Machine-learning estimates for materials that may not exist

We ran ML-HSE on amorphous germanium-antimony-tellurium (31 at.% Ge, 6 at.% Sb and 63 at.% Te) (remark: a learned potential made the glass) and found that its predicted band gap excluding tail states is 1.19 eV. When V₄CuAgF₁₄ in No. 5 is calculated with ML-r2SCAN+U, the bulk modulus B is 53 GPa. When a-Te₉S is calculated with ML-r2SCAN+D3 (remark: a learned potential made the glass), the formation energy per atom (ΔE_f) is 0.10 eV atom⁻¹. We ran ML-r2SCAN with HSE06 band edges on the S_P defect in MoFe₂P₁₂ in No. 60 (remark: further charges may be stable) and found that its (+/0) level relative to the valence band maximum is 0.59 eV. When Ti₂NiAl₃ in No. 194 is calculated with ML-r²SCAN, the predicted band gap is 0.00 eV. We ran ML-r²SCAN on LaSnGa₃ in No. 119 and found that its predicted band gap is 0.00 eV. We ran ML-r²SCAN on V₂MoIr in No. 123 and found that its bulk modulus B is 265 GPa. When the (211) face of CrMn₆P₄ in No. 38 is calculated with ML-r²SCAN, the r²SCAN ΔE_ads(H) is -0.73 eV. We ran ML-r2SCAN+rVV10 on a-Si₂₃.₁B₉P₂.₄O₆₅.₆ (remark: a learned potential made the glass) and found that its material density is 2.14 g/cc. When Nb₁₄WAl in No. 123 is calculated with ML-r²SCAN, the mean linear CTE at 300 K is 7.2 ppm/K. When the (111) surface of Cs4Au2BiP in Amm2 is calculated with ML-r2SCAN+rVV10, the specific surface energy is 0.31 J/m^2. We ran an ML model of a learned potential on amorphous germanium-arsenic-tellurium-selenium (16 at.% Ge, 27 at.% As, 23 at.% Te and 34 at.% Se) and found that its mass density ρ_m is 4.59 g/cc.